Source of all values: a machine-learned model estimating the named method's output, not calculations or measurements. Some random noise has been added.

For substitutional aluminum sitting between the V₃Si film and the SiGe(110) surface (remark: an idealized interface), the energy of segregation (dopant at the optimal interface site minus dopant in the semiconductor) at the surrogate DFT (r2SCAN) level of theory is -0.51 eV.
Surrogate hybrid DFT (HSE06) predicts the binding energy (positive if they attract) (between neutral defects) for an interstitial oxygen atom next to an interstitial carbon atom in diamond-cubic germanium to be about 1.0 eV.
At the surrogate hybrid DFT (HSE06) level, the neutral-pair binding energy (positive when the pair is more stable than its separate neutral parts) for a pair of adjacent defects in 1L-MoTe₂ comprising a single Te vacancy and the P_Te substitutional defect is about 1.0 eV.
The binding energy (positive if they attract) (between neutral defects) that surrogate hybrid DFT (HSE06) assigns to Au on Sc's site next to N on O's site in cubic Sc2O3 (Ia-3) is about 1.0 eV.
For the interfacial dopant segregation energy for substitutional bismuth on the Si site where amorphous La₀.₆Sc₀.₄O₁.₅ meets SiGe(100) (remark: an idealized interface; a learned potential made the glass), the surrogate DFT (r2SCAN) value is -0.36 eV.
In the case of the Os(0001)-on-ZrO₂(101) (tetragonal zirconia structure) interface carrying 8.8e14 atoms/cm² of phosphorus (remark: not checked against measurements), the relaxed separation work from surrogate DFT (r2SCAN) is 1.0 J m⁻².
Property: binding energy of the complex for neutral defects (energy released on pairing); system: the Cr_{Zn}–Ni_{i} pair in O1 Zn1; surrogate hybrid DFT (HSE06) value: 0.9 eV.
For a system consisting of Ag(001) bonded to Si-ended V₃Si(111) (A15 type) with a sheet density of 4.4e14 nitrogen atoms per cm² in between (remark: not checked against measurements), the surrogate DFT (r2SCAN) relaxed separation energy per unit area is about 1.3 J m⁻².
Estimated energy of segregation (dopant at the optimal interface site minus dopant in the semiconductor) for beryllium occupying one Si site sitting between the Gd (hcp) film and the Si(100) surface (remark: an idealized interface) (surrogate DFT (r2SCAN)): -2.07 eV.
The surrogate hybrid DFT (HSE06) functional places the binding energy (positive if they attract) (between neutral defects) for a defect pair of a Na interstitial and substitutional Bi (Na_i–Bi_Ge) in diamond-cubic Ge (Fd-3m) at about 0.00 eV.
Using surrogate hybrid DFT (HSE06), we find that the pairing energy for neutral defects (positive if bound) for the Ba_Ga-Cu_Ga complex in cubic gallium(III) arsenide is 0.6 eV.
What does surrogate r2SCAN+rVV10 give for the interfacial work of separation (both surfaces relaxed, impurity retained by the one that binds it more strongly) of the Au(001)/IrO₂(110) (rutile type) boundary decorated with fluorine at 5.0 atoms per nm² (remark: this method has passed no lab check, and failed one on pairs that react)? about 1.5 J m⁻².
According to surrogate hybrid DFT (HSE06), the pairing energy (neutral defects, positive means attraction) for H at an interstitial site complexed with H at an interstitial site in tetragonal TiSrO3 (I4/mcm, no. 140) equals 1.2 eV.
